# Properties predicted by machine learning for real and hypothetical materials (not simulated directly)

[ML-r2SCAN meta-GGA] strontium bismuth zirconium oxide Sr8BiZr7O24 (space group P-1, No. 2): effective mass of a hole (m*h) = 5.0 m_0
[ML-r2SCAN meta-GGA] calcium tin arsenide Ca5Sn2As6 (space group Pbam, No. 55): effective mass of a hole (m*h) = 0.43 m_0
[ML-r²SCAN+U] FeSbO3 (space group Cmc21, No. 36): effective mass of a hole (m*h) = 2.55 m_0
[ML-r²SCAN+rVV10] K3LiU3Zn2Ga4S16 (space group C2, No. 5): effective mass of a hole (m*h) = 14.5 m_0
[ML-r2SCAN meta-GGA] Ca3Ga3TaGe2O14 (space group P321): effective mass of a hole (m*h) = 6.3 m_0
[ML-r²SCAN+rVV10] MgIn2Se4 (magnesium indium selenide) (space group I-4, No. 82): effective mass of a hole (m*h) = 1.05 m_0
[ML-r²SCAN+rVV10] ordered K1.5Rb1.5SrBr5 (space group P1, No. 1): effective mass of a hole (m*h) = 8.2 m_0
[ML-r2SCAN meta-GGA] PrAs5O14 (space group P21/c, No. 14): effective mass of a hole (m*h) = 10.7 m_0
[an ML model of a calculation of effective masses (r²SCAN on HSE06's structure, without spin-orbit coupling)] Pr2Zr2BiAsO12 (space group Fd-3m): avg. mh* = 2.60 m_0
[ML-r²SCAN+rVV10] ordered FrK0.5Rb0.5HF (space group R-3m, No. 166): effective mass of a hole (m*h) = 2.24 m_0
[ML-r2SCAN meta-GGA] Ba3RaU4Ti8O32 (space group P21, No. 4): effective mass of a hole (m*h) = 6.6 m_0
[ML-r²SCAN+rVV10] C14H15Cl2FO (space group P-1): effective mass of a hole (m*h) = 10.1 m_0
[ML-r²SCAN+rVV10] Ge2H8PbC8O6 (space group P-1, No. 2): effective mass of a hole (m*h) = 4.7 m_0
[ML-r2SCAN meta-GGA] Bi3O2S2Cl (space group I4mm, No. 107): effective mass of a hole (m*h) = 0.80 m_0
[an ML model of a calculation of effective masses (r²SCAN on HSE06's structure, without spin-orbit coupling)] sodium zinc palladium oxide Na2ZnPdO4 (space group P2/m, No. 10): avg. mh* = 2.03 m_0
[ML-r²SCAN, averaged at 300 K, over all directions] ordered BaHg0.5Zn0.5S2 (space group I-42m, No. 121): avg. mh* = 1.17 m_0
[ML-r2SCAN meta-GGA] BiRh(YO3)2 (space group C2, No. 5): effective mass of a hole (m*h) = 3.5 m_0
[ML-r²SCAN+rVV10] ordered RaTe0.2Se0.8 (space group I4/m, No. 87): effective mass of a hole (m*h) = 0.92 m_0
[ML-r²SCAN+rVV10] NaSrCNb·2H2O (space group C2/c, No. 15): effective mass of a hole (m*h) = 2.31 m_0
[ML-r²SCAN+rVV10] Ga4H5CN2 (space group P21212, No. 18): effective mass of a hole (m*h) = 2.22 m_0
[ML-r²SCAN+U] lithium mercury plutonium oxide LiHgPu2O8 (space group Cmmm, No. 65): effective mass of a hole (m*h) = 2.86 m_0
[ML-r²SCAN+U] Mn7Ni15GeBO29 (space group C2/c, No. 15): effective mass of a hole (m*h) = 6.4 m_0
[ML-r²SCAN+rVV10] potassium scandium uranium selenide K2Sc2USe6 (space group C2/m, No. 12): effective mass of a hole (m*h) = 10.7 m_0
[ML-r²SCAN+rVV10] CoAu2(TiN)8·8H2O (space group P-1): effective mass of a hole (m*h) = 6.8 m_0
[ML-r²SCAN+rVV10] TaON2 (space group C2/m): effective mass of a hole (m*h) = 1.83 m_0
[ML-r2SCAN meta-GGA] K2SrF4 (space group Pbam): effective mass of a hole (m*h) = 11.4 m_0
[ML-r²SCAN+rVV10] C10H14I4 (space group P21, No. 4): effective mass of a hole (m*h) = 3.6 m_0
[ML-r2SCAN meta-GGA] barium magnesium tin selenide BaMgSn2Se6 (space group P-62m, No. 189): effective mass of a hole (m*h) = 1.15 m_0
[ML-r²SCAN+rVV10] C8H6F3IO6S (space group P-1, No. 2): effective mass of a hole (m*h) = 8.7 m_0
[ML-r²SCAN+rVV10] ZnInAlTe2S2 (space group C2, No. 5): effective mass of a hole (m*h) = 0.62 m_0
[ML-r²SCAN+rVV10] ordered Mg0.5Zn0.2Hg0.3Te (space group P4/mmm, No. 123): effective mass of a hole (m*h) = 0.61 m_0
[ML-r²SCAN+rVV10] CsSnOBr (space group P4/nmm, No. 129): effective mass of a hole (m*h) = 0.58 m_0